{"compound": "Al0.25Ga0.75N/In0.1875Al0.1875Ga0.625N on AlN(0001)", "method": "ML-HSE06 with spin–orbit coupling", "remark": "this method failed a lab check", "electron barrier from the first layer into the second [eV]": -0.67}
{"compound": "interface of AlₓGa₁₋ₓAs (x = 0.5625) with In₀.₁₈₇₅Al₀.₈₁₂₅As₀.₉₃₇₅Sb₀.₀₆₂₅ on In₀.₁₂₅Ga₀.₈₇₅As(110)", "method": "ML-HSE06 with spin–orbit coupling", "remark": "this method failed a lab check", "electron barrier from the first layer into the second [eV]": -0.20}
{"compound": "interface of GaP₁₋ₓSbₓ (x = 0.8125) with Si on AlP(001)", "method": "ML-HSE06 with spin–orbit coupling", "remark": "this method failed a lab check", "electron barrier from the first layer into the second [eV]": -0.22}
{"compound": "interface of InₓGa₁₋ₓAs (x = 0.5) with In₀.₁₂₅Al₀.₈₇₅As₀.₄₃₇₅Sb₀.₅₆₂₅ on InP(001)", "method": "ML-HSE06 with spin–orbit coupling", "remark": "this method failed a lab check", "electron barrier from the first layer into the second [eV]": 0.92}
{"compound": "interface of Al₀.₁₂₅Ga₀.₈₇₅As₀.₆₂₅P₀.₃₇₅ with Cd₀.₆₂₅Mg₀.₃₇₅S₀.₆₈₇₅Se₀.₁₂₅Te₀.₁₈₇₅ on InP(001)", "method": "ML-HSE06 with spin–orbit coupling", "remark": "this method failed a lab check", "electron barrier from the first layer into the second [eV]": -0.15}
{"compound": "interface of In₀.₁₈₇₅Ga₀.₈₁₂₅As₀.₃₁₂₅Sb₀.₆₈₇₅ with AlAs₁₋ₓSbₓ (x = 0.75) on Al₀.₈₇₅Ga₀.₁₂₅As(001)", "method": "ML-HSE06 with spin–orbit coupling", "remark": "this method failed a lab check", "electron barrier from the first layer into the second [eV]": -0.07}
{"compound": "interface of CdS with In₀.₀₆₂₅Al₀.₃₁₂₅Ga₀.₆₂₅As₀.₁₂₅Sb₀.₈₇₅ on InAs(001)", "method": "ML-HSE06 with spin–orbit coupling", "remark": "this method failed a lab check", "electron barrier from the first layer into the second [eV]": 0.76}
{"compound": "interface of Si₁₋ₓGeₓ (x = 0.90625) with Si₀.₆₈₇₅Ge₀.₂₁₈₇₅Sn₀.₀₉₃₇₅ on Si₀.₅Ge₀.₅(001)", "method": "ML-HSE06 with spin–orbit coupling", "remark": "this method failed a lab check", "electron barrier from the first layer into the second [eV]": -0.30}